Predictions of a model fitted to DFT for materials that may not exist (not first-principles results).

Compound  Symmetry  Case  Method  Remark  Result
AsGeNi6  P4/mmm, #123  (0 0 1) facet  ML-DFT (r2SCAN)  -  WF 4.68 eV
ClLuO4W  P-1, #2  -  ML-DFT (r2SCAN)  -  estimated electronic band gap 3.85 eV
amorphous silicon-arsenic-antimony-tellurium (13 at.% Si, 15 at.% As, 20 at.% Sb and 52 at.% Te)  -  -  ML-r2SCAN+D3  a learned potential made the glass  estimated band gap Eg excluding band-tail states 1.12 eV
BeFPSr  P4/nmm, #129  -  ML-DFT (r2SCAN)  without LO-TO splitting  ω_max(Γ) 535 cm^-1
single-layer BiOCl in contact with TiN(110)  -  -  ML-r2SCAN+rVV10  -  unrelaxed separation energy per unit area 1.48 J/m2
amorphous Ge22.7Ga12.8O64.5  -  -  ML-r2SCAN+rVV10  a learned potential made the glass  Young's modulus of elasticity 63 GPa
LaAg2In3  P6/mmm  (10-10) surface  ML-DFT (r2SCAN)  -  WF 3.71 eV
Hg3S4Se2Zn3  Cc, #9  -  ML-DFT (r2SCAN)  -  elastic shear modulus 21.7 GPa
AlLiSe4Sn  I-4, #82  Se self-interstitial (Se(i)), at the defect's most favorable μ limit  ML-r2SCAN with HSE06 band edges  further charges may be stable  defect formation energy with EF halfway between the VBM and CBM 1.33 eV
Al7Mg3O24Sc7  C2/c, #15  -  ML-r2SCAN+rVV10  -  estimated electronic band gap 4.62 eV
YP(100) deposited on LaYO3(100)  -  -  ML-r2SCAN+rVV10 with HSE06 band edges  this method failed a lab check  Schottky barrier height for electrons 3.04 eV
IrNb12Rh3  P2/c, #13  -  ML-DFT (r2SCAN)  -  bulk modulus B0 215 GPa